{"compound": "I-42m Zr3GeO8(001) on F-43m ZnS(100)", "method": "ML-r2SCAN+rVV10 with HSE06 band edges", "conduction offset (film less substrate) [eV]": -0.44}
{"compound": "I41/amd LuVO4(100) on Pm-3m SrTiO3(100)", "method": "ML-r2SCAN+rVV10 with HSE06 band edges", "conduction offset (film less substrate) [eV]": 0.10}
{"compound": "YNiBi(110) [F-43m]/RbTaS3(110) [Pm-3m] heterostructure", "method": "ML-r2SCAN+rVV10 with HSE06 band edges", "conduction offset (film less substrate) [eV]": 0.61}
{"compound": "Sr3As4(110) [Fdd2]/CdSnAs2(100) [I-42d] heterostructure", "method": "ML-r2SCAN+rVV10 with HSE06 band edges", "conduction offset (film less substrate) [eV]": 0.73}
{"compound": "TcP3(100) [Pnma]/KF(100) [Fm-3m] heterostructure", "method": "ML-r2SCAN+rVV10 with HSE06 band edges", "conduction offset (film less substrate) [eV]": -4.62}
{"compound": "Pn-3m Ag2O(110) on I-42d AgGaS2(101)", "method": "ML-r2SCAN+rVV10 with HSE06 band edges", "conduction offset (film less substrate) [eV]": -0.91}
{"compound": "BaMg2Bi2(0001) [P-3m1]/ZnS(110) [F-43m] heterostructure", "method": "ML-r2SCAN+rVV10 with HSE06 band edges", "conduction offset (film less substrate) [eV]": -0.68}
{"compound": "MgF2(100) [P42/mnm]/LiRhO2(10-14) [R-3m] heterostructure", "method": "ML-r2SCAN+rVV10 with HSE06 band edges", "conduction offset (film less substrate) [eV]": 1.30}